Estimated by a model fitted to DFT

estimated HSE06 predicts that the H interstitial and As substituting for O on neighbouring sites in monoclinic ZrO2 has a neutral-state association energy of 3.45 eV.
surrogate HSE06 gives a single In atom replacing Hf paired with an extra N atom between lattice sites at nearest-neighbour distance in monoclinic HfO2 a binding energy associated with In_Hf(0) + N_i(+3) → In_Hf–N_i(+3) of 0.9 eV.
ML-estimated HSE06 gives vacancy-mediated Na_C (V_C partner) in the +1 charge state in 4H-SiC a migration barrier of 4.87 eV.